Machine-learning estimates for real and hypothetical materials (not first-principles results).

Calculations on W6GaMn4YCa5 [Pmma] with ML-r²SCAN yield a R at λ = 450 nm of 49 %.
Calculations on Al4P [I4/m] with ML-r²SCAN yield a R at λ = 450 nm of 83 %.
Calculations on Cu2PdLa2 [Immm] with ML-r²SCAN yield a R at λ = 450 nm of 45 %.
Calculations on GaPtMg3 [Cmcm] with ML-r²SCAN yield a R at λ = 450 nm of 64 %.
Calculations on AgPo [P6_3/mmc] with ML-r²SCAN yield a R at λ = 450 nm of 46 %.
Calculations on SnInPdZr [Pmmm] with ML-r²SCAN yield a R at λ = 450 nm of 51 %.
Calculations on MnZn4GeMo9Pd2 [P4_2/mnm] with ML-r²SCAN yield a R at λ = 450 nm of 58 %.
With ML-r²SCAN, we obtain for In2Ti3Sc12Mg3Hf4 [Pmmm] a R at λ = 450 nm of 50 %.